| Crystal | Space group | Method | Formation energy [eV per atom] |
|---|---|---|---|
| N3SrW | P2_1/c | ML-r²SCAN+rVV10 | -0.8 |
| C2H7N4O5VZn | P2_1/c | ML-r²SCAN+rVV10 | -0.9 |
| BaGa5Ti3 | P6_3/mmc | ML-DFT-LDA | -0.4 |
| Bi2Rb3 | C2/c | ML-r²SCAN+rVV10 | -0.5 |